Calculated results with some random noise added

According to approximate HSE06, Ca on Zr's site next to Hf on Zr's site in monoclinic ZrO2 [P21/c] has a binding energy (positive if they attract) (Fermi level at mid-gap) of 0.57 eV. According to approximate HSE06, Zr on Sc's site next to a vacancy of Sc in cubic Sc2O3 [Ia-3] (remark: the host may rearrange around Zr_Sc–v_Sc(+2); the host may rearrange around v_Sc(+1)) has a binding energy (positive if they attract) (Zr_Sc(+1) + v_Sc(+1) → Zr_Sc–v_Sc(+2)) of 0.09 eV. According to approximate HSE06, a nearest-neighbor Si_Hf–Fᵢ pair in monoclinic HfO₂ [P2₁/c] (remark: the host may rearrange around Si_Hf–F_i(0); Si_Hf–F_i can rearrange into a lower defect; the host may rearrange around F_i(0); F_i can rearrange into a lower defect) has a binding energy (positive if they attract) (between neutral defects) of 0.7 eV. According to approximate HSE06, Mn on Ga's site next to a vacancy of Ga in wurtzite GaN [P63mc] has a binding energy (positive if they attract) (Mn_Ga(-1) + v_Ga(-1) → Mn_Ga–v_Ga(-2)) of 0.41 eV.